Crystal; Space group; System; Theory; Result
BiZrSbO6; P1; temp. 300 K; ML-r2SCAN; volumetric heat capacity at constant volume 2.4 MJ/(m³ K)
Sr3Cr3AsSe6I6; C2/m; -; ML-r2SCAN+rVV10; E(VB) − E(VB−1) in the spin channel of the valence-band maximum 0.05 eV
Ti9InNi9Ge2Ir3; P3m1; -; ML-r2SCAN; ρ0λ product 37 ×10⁻¹⁶ Ω m²
Cr3InFe4F20; P3m1; -; ML-r2SCAN; bulk modulus B 94 GPa